Predictions of a model fitted to DFT for known or invented materials

With ML-r²SCAN+rVV10, we obtain for hexagonal NbN(101̄0)/orthorhombic LaGaO₃(100) (remark: this method failed a lab check) an ideal work of separation of 1.25 J/m2.
With ML-r²SCAN+rVV10, we obtain for c-BN(110)/rhombohedral PdCoO₂(011̄5), lattice match 3 (remark: this method failed a lab check) an ideal work of separation of 1.87 J/m2.
With ML-r²SCAN+rVV10, we obtain for P4bm Ba2TiSi2O8(100) on P4/mmm TiAl(101) (remark: this method failed a lab check) an ideal work of separation of 1.49 J/m2.
With ML-r²SCAN+rVV10, we obtain for Im-3m Na(110) on F-43m AlAs(110) (remark: this method failed a lab check) an ideal work of separation of 0.84 J/m2.